According to ML-r²SCAN+U, PbVS4 (I4_1/a, #88) (remark: without LO-TO splitting) has an ω_max(Γ) of 468 cm⁻¹.

According to ML-HSE06, RaAgTiTaO6 (F-43m, #216) (remark: without LO-TO splitting) has an ω_max(Γ) of 858 cm⁻¹.

According to ML-r²SCAN, Mg2Zn3S5 (Pm, #6) (remark: without LO-TO splitting) has an ω_max(Γ) of 384 cm⁻¹.

At the ML-r²SCAN0 level, RbVO2(IO3)2 (P-1, #2) (remark: without LO-TO splitting) shows an ω_max(Γ) of 989 cm⁻¹.

At the ML-r²SCAN+rVV10 level, Ba4LaAsS4 (I4/m) (remark: without LO-TO splitting) shows an ω_max(Γ) of 218 cm⁻¹.

At the ML-r²SCAN level, Li2SeO3 (P21/c) (remark: without LO-TO splitting) shows an ω_max(Γ) of 828 cm⁻¹.

At the ML-r²SCAN level, Sc2MgN (Immm, #71) (remark: without LO-TO splitting) shows an ω_max(Γ) of 512 cm⁻¹.

According to ML-r²SCAN, TaWPt (P4/nmm, #129) (remark: without LO-TO splitting) has an ω_max(Γ) of 215 cm⁻¹.

According to ML-r²SCAN, AgGaSiO4 (R3c) (remark: without LO-TO splitting) has an ω_max(Γ) of 1084 cm⁻¹.

According to ML-HSE06, Ti3PtO8 (P2, #3) (remark: without LO-TO splitting) has an ω_max(Γ) of 816 cm⁻¹.

At the ML-r²SCAN+rVV10 level, MnIn30SiAs32 (P-43m) (remark: without LO-TO splitting) shows an ω_max(Γ) of 267 cm⁻¹.

At the ML-HSEsol level, LiCuIn2Te4 (Pcca, #54) (remark: without LO-TO splitting) shows an ω_max(Γ) of 343 cm⁻¹.

According to ML-r²SCAN, Sc2O(PO4) (P-1) (remark: without LO-TO splitting) has an ω_max(Γ) of 1069 cm⁻¹.

At the ML-r²SCAN+rVV10 level, WF6 (P222_1, #17) (remark: without LO-TO splitting) shows an ω_max(Γ) of 825 cm⁻¹.

At the ML-r²SCAN level, HfSnO4 (I41md) (remark: without LO-TO splitting) shows an ω_max(Γ) of 781 cm⁻¹.

According to ML-r²SCAN, monoclinic ScBiO3 (remark: without LO-TO splitting) has an ω_max(Γ) of 665 cm⁻¹.

At the ML-r²SCAN level, Cu3NbTeSe3 (R3m, #160) (remark: without LO-TO splitting) shows an ω_max(Γ) of 314 cm⁻¹.

At the ML-r²SCAN level, Y2AgCuO4 (C2/m) (remark: without LO-TO splitting) shows an ω_max(Γ) of 666 cm⁻¹.

According to ML-r²SCAN, BaMnMoO6 (Pmn2_1, #31) (remark: without LO-TO splitting) has an ω_max(Γ) of 850 cm⁻¹.

According to ML-r²SCANh, Cs4Bi2O5 (P-1) (remark: without LO-TO splitting) has an ω_max(Γ) of 635 cm⁻¹.

According to ML-r²SCAN, Sn(PF6)F (P1, #1) (remark: without LO-TO splitting) has an ω_max(Γ) of 858 cm⁻¹.

At the ML-r²SCAN level, Sr5LaAlHf3Ge2O18 (C2) (remark: without LO-TO splitting) shows an ω_max(Γ) of 837 cm⁻¹.

At the ML-r²SCAN+rVV10 level, Ba3SeS2 (Immm, #71) (remark: without LO-TO splitting) shows an ω_max(Γ) of 192 cm⁻¹.

According to ML-r²SCAN, Rb2KGaF6 (Fm-3m, #225) (remark: without LO-TO splitting) has an ω_max(Γ) of 541 cm⁻¹.